Estimated by a model fitted to DFT

compound  symmetry  case  method  result
wurtzite GaN  -  complex of Mn at a Ga site and a Zn_Ga substitution  ML-estimated HSE06  binding energy with the Fermi level at the conduction band's bottom -0.48 eV
3C-SiC  F-43m  Be occupying one Si site immediately neighbouring a single P atom replacing Si  estimated HSE06  E_B (neutral) 2.37 eV
Hf0.5Zr0.5O2 in hafnia's polar orthorhombic form, with Hf and Zr in alternate (001) planes  -  B on Zr's site next to Zr on O's site  ML-predicted HSE06  energy gain upon B_Zr(-1) + Zr_O(+6) → B_Zr–Zr_O(+5) 4.16 eV
cubic In2O3  -  La on the In sublattice paired with an extra C atom between lattice sites at nearest-neighbour distance  ML-HSE06  binding energy (positive if they attract) (Fermi level at mid-gap) 0.34 eV
monoclinic ZrO2  -  In_Zr substitution next to substitutional N on the O sublattice  estimated HSE06  binding energy (positive if they attract) (Fermi level at the host's own trapped hole's level) 1.26 eV
silicon  -  nearest-neighbor pair of an O_Si substitution and nitrogen at a silicon site  ML-HSE06  binding energy (positive if they attract) (N_Si(0) + O_Si(+1) → N_Si–O_Si(+1)) 3 eV
β-Si3N4  -  Sc at a site normally held by Si immediately neighbouring a single C atom replacing Si  surrogate HSE06  binding energy for C_Si(-2) + Sc_Si(-1) → C_Si–Sc_Si(-3) -0.19 eV
monoclinic HfO2  -  Be on Hf's site next to Ti on Hf's site  ML-predicted HSE06  pair binding energy at total charge -3 -0.2 eV
beta-Ga2O3  C2/m  O interstitial directly beside Li substituting for Ga  surrogate HSE06  binding energy of the pair in charge state 0 1.99 eV
α-Al2O3  -  As on Al's site next to La on Al's site  ML-HSE06  binding energy when E_F lies at mid-gap 0.32 eV
h-BN  P63/mmc  Mn occupying one B site and substitutional Br on the N site on neighbouring sites  ML-HSE06  charge-neutral pair binding energy 3.02 eV
InGaZnO4  P2/m  Sc on the Zn sublattice directly beside Fe on the In sublattice, an ordered alloy  ML-HSE06  binding energy with pair and constituents neutral 0.84 eV
zinc-blende GaAs  -  Hf on Ga's site next to Zn on Ga's site  ML-HSE06  binding energy (positive if they attract) (between neutral defects) 1.67 eV
In0.5Ga0.5As, with In and Ga in alternate (001) planes (the real alloy is mostly random)  -  C substituting for As in the first coordination shell of interstitial N  ML-HSE06  defect-pair binding energy for C_As(-1) + N_i(+1) → C_As–N_i(0) 1.28 eV
2H-WS2  P63/mmc  Ga-on-W substitution immediately neighbouring a vacant W site  estimated HSE06  neutral binding energy 1.13 eV